Values estimated by a neural network (not first-principles results):

compound & space group & system & method & remark & E(0/−) - E$_{VBM}$ [eV] \\
\hline
Ag$_{2}$CdSiTe$_{4}$ & I$\bar{4}$2m, No. 121 & vanadium-on-Si substitution & ML-hybrid DFT (HSE06) & further charges may be stable & 0.38 \\
Sr$_{2}$Cd$_{2}$TeSe$_{3}$ & C2, No. 5 & Li-on-Sr substitution & ML-r²SCAN+rVV10 with HSE06 band edges & further charges may be stable & 0.46 \\
ZnGa$_{2}$HfS$_{6}$ & P$\bar{1}$, No. 2 & antisite Hf on the Zn sublattice & ML-hybrid DFT (HSE06) & further charges may be stable & 2.32 \\
La$_{3}$Cu$_{3}$As$_{4}$ & I$\bar{4}$3d, No. 220 & Sc-on-La substitution & ML-r²SCAN with HSE06 band edges & further charges may be stable & 0.93 \\
KBaYSi$_{2}$O$_{7}$ & P2$_{1}$/c, No. 14 & Fe-on-Si substitution & ML-DD-RSH-CAM & further charges may be stable & 3.15 \\
Ca$_{5}$Sn$_{2}$As$_{6}$ & Pbam, No. 55 & Li-on-Ca substitution & ML-hybrid DFT (HSE06) & further charges may be stable & 0.01 \\
BaHf$_{2}$O$_{2}$P$_{2}$ & Pbcn, No. 60 & Hf vacancy & ML-hybrid DFT (HSE06) & further charges may be stable & 0.81 \\
Sr$_{4}$AlNbO$_{8}$ & P2$_{1}$/c, No. 14 & Li-on-Sr substitution & ML-hybrid DFT (HSE06) & further charges may be stable & 0.84 \\